| Crystal | Symmetry | Functional | Bulk modulus K [GPa] |
|---|---|---|---|
| Sr2Nb2O5N | P4/nbm | ML-r2SCAN | 183 |
| BiPtCuSi2 | I-4m2 | ML-r2SCAN | 118 |
| B5GeO8 | P21/c | ML-r2SCAN+U | 21.2 |
| Sc4RuSi2 | R-3m | ML-r2SCAN | 96 |
| IrBiSi2 | P21/m | ML-r2SCAN | 112 |
| Tl2SiF6 | P63mc | ML-r2SCAN+rVV10 | 32.5 |
| RbB2F7 | C2 | ML-r2SCAN | 12.8 |
| BPtBi3 | P63mc | ML-r2SCAN+rVV10 | 50.6 |
| NiPtSnO6 | P42nm | ML-r2SCAN+U | 193 |
| CrFe3Sb4 | P-3m1 | ML-r2SCAN | 75 |
| Ir4SiTe7 | R3 | ML-r2SCAN | 125 |
| ScPtZn3 | P21/m | ML-r2SCAN | 111 |